Estimates, from a fitted model

Each compound, then its ML-estimated refraction index
Mn3GeI2N4 | 2.53
Zn2SO5 | 1.68
Ag3In(PO4)2 | 1.84
NaTi2AsO6 | 2.09
Nd4Eu3BeS10 | 2.60
ZnNiH4 | 2.30
CsFeTiSe4 | 2.77
Ni(HS)2 | 2.39